# Neural-network predictions

At the ML-r2SCAN with HSE06's shift level, amorphous Ge19Sb66Te15 (remark: a learned potential made the glass; this method failed a lab check) shows a predicted E_Tauc of 0.27 eV.
According to ML-r2SCAN with HSE06's shift, amorphous GeTeSe (atomic ratio Ge:Te:Se = 63:3:34) (remark: a learned potential made the glass; this method failed a lab check) has a predicted E_Tauc of 0.51 eV.
According to ML-r2SCAN with HSE06's shift, amorphous Si–Al–Ge–O (23.2 at.% Si, 7.6 at.% Al, 3.8 at.% Ge and 65.4 at.% O) (remark: a learned potential made the glass; this method failed a lab check) has a predicted E_Tauc of 5.84 eV.
According to ML-r2SCAN with HSE06's shift, amorphous SbTeSe (atomic ratio Sb:Te:Se = 32:17:51) (remark: a learned potential made the glass; this method failed a lab check) has a predicted E_Tauc of 1.01 eV.